Estimated by a model fitted to DFT

SrTl(111)/PrB₆(111) by surrogate r2SCAN+rVV10 -> work of separation per unit area 1.5 J m⁻²
LaCd(100)/Cr₃Si(100) by surrogate r2SCAN+rVV10 -> work of separation per unit area 3 J m⁻²
Pd(100)/Mo₃B₂(100) by surrogate r2SCAN+rVV10 -> work of separation per unit area 4.7 J m⁻²
CaAg(010)/NdPdBi(110) by surrogate r2SCAN+rVV10 (remark: this method failed a lab check: work of separation) -> work of separation per unit area 1.4 J m⁻²
Cmc21 Sr2Nb2O7(010) on P21/c LaTaO4(100) by surrogate r2SCAN+rVV10 -> work of separation per unit area 1.6 J m⁻²
Cd(101̄1)/AgAlO₂(101̄0) by surrogate r2SCAN+rVV10 (remark: this method failed a lab check: work of separation) -> work of separation per unit area 0.9 J m⁻²
NiAl(110)/ZrTe₅(010) by surrogate r2SCAN+rVV10 -> work of separation per unit area 0.7 J m⁻²
P-31c Ti6O(0001) on Im-3m V(111) by surrogate r2SCAN+rVV10 -> work of separation per unit area 4.5 J m⁻²
Gd₂BiO₂(101)/LaNi₂(100) by surrogate r2SCAN+rVV10 -> work of separation per unit area 2.2 J m⁻²
NiB(110)/FePt(001) by surrogate r2SCAN+rVV10 -> work of separation per unit area 4.9 J m⁻²
P63/mmc Ti2GaC(10-10) on Pnma Ni2Si(101) by surrogate r2SCAN+rVV10 -> work of separation per unit area 2.6 J m⁻²
Fm-3m ScS(100) on P42/ncm AuI(001) by surrogate r2SCAN+rVV10 (remark: this method failed a lab check: work of separation) -> work of separation per unit area 0.4 J m⁻²
Cs₂SnCl₆(100)/ferroelectric orthorhombic ZrO₂(100) by surrogate r2SCAN+rVV10 -> work of separation per unit area 0.3 J m⁻²
rhombohedral BaTiO₃(112̄0)/BaMoO₄(001) by surrogate r2SCAN+rVV10 -> work of separation per unit area 0.8 J m⁻²
I4/mmm TaNi2(001) on Im-3m Nb(110) by surrogate r2SCAN+rVV10 -> work of separation per unit area 4.5 J m⁻²
CuMnAs(001)/SnSb₂Te₄(0001) by surrogate r2SCAN+rVV10 (remark: this method failed a lab check: work of separation) -> work of separation per unit area 1.3 J m⁻²
Fm-3m HoS(100) on Pm-3m YMg(100) by surrogate r2SCAN+rVV10 -> work of separation per unit area 1.8 J m⁻²
HfMo₂(100)/Gd₃NbO₇(010) by surrogate r2SCAN+rVV10 (remark: this method failed a lab check: work of separation) -> work of separation per unit area 2 J m⁻²
Al(111)/Na₂Te(111) by surrogate r2SCAN+rVV10 (remark: this method failed a lab check: work of separation) -> work of separation per unit area 0.3 J m⁻²
TiGa₃(101)/BaAg₂(011) by surrogate r2SCAN+rVV10 -> work of separation per unit area 1.6 J m⁻²
SrSn(111)/Ni₂B(101) by surrogate r2SCAN+rVV10 -> work of separation per unit area 2.4 J m⁻²
HoN(100)/Bi₂OS₂(001) by surrogate r2SCAN+rVV10 -> work of separation per unit area 0.7 J m⁻²
Sc(0001)/Sr-terminated SrZrO₃(010) interface by surrogate r2SCAN+rVV10 (remark: this method failed a lab check: a work of adhesion's change between two substrates) -> interface separation energy 1.4 J m⁻²
SrRuO₃(010)/XeF₄(102̄) by surrogate r2SCAN+rVV10 (remark: this method failed a lab check: work of separation) -> work of separation per unit area 1.9 J m⁻²
MgF₂(100)/KAuO₂(011) by surrogate r2SCAN+rVV10 -> work of separation per unit area 0.7 J m⁻²
Y₂C₃(100)/ZrTe(101̄0) by surrogate r2SCAN+rVV10 -> work of separation per unit area 1.3 J m⁻²
LaMg₂(110)/Be(101̄1) by surrogate r2SCAN+rVV10 -> work of separation per unit area 2.2 J m⁻²
CoSi₂(110)/tetragonal ZrO₂(001) by surrogate r2SCAN+rVV10 (remark: this method failed a lab check: work of separation) -> work of separation per unit area 1.5 J m⁻²
ScN(100)/CuInO₂(011̄2) by surrogate r2SCAN+rVV10 -> work of separation per unit area 1.9 J m⁻²
rhombohedral LaAlO₃(011̄2)/Mg₂Ge(111) by surrogate r2SCAN+rVV10 -> work of separation per unit area 1.2 J m⁻²
P63/mcm Hf5Ge3(10-10) on I4/m Zr5Te4(100) by surrogate r2SCAN+rVV10 -> work of separation per unit area 1.7 J m⁻²
I4/mmm HfH2(101) on P63mc CdS(10-10) by surrogate r2SCAN+rVV10 (remark: this method failed a lab check: work of separation) -> work of separation per unit area 1.1 J m⁻²